Machine-learning estimates, not calculations

1. WSe2 (P63/mmc), P migration by the interstitial mechanism, bulk 2H, charge -1: ML-hybrid DFT (HSE06) migration barrier 1.21 eV
2. HfO2 (P21/c), Br migration by the vacancy mechanism, monoclinic, on O's site, paired with a vacancy of O, charge +1: ML-DFT (r2SCAN) migration barrier 2.97 eV
3. GaSb (F-43m), Ca migration by the interstitial mechanism, zinc-blende, charge +2: ML-estimated DFT (r2SCAN) migration barrier 1.28 eV
4. calcium fluoride CaF<sub>2</sub> (Fm-3m), Se<sub>i</sub> diffusion, fluorite-type, q = +1: ML-estimated DFT (r2SCAN) migration barrier 1.15 eV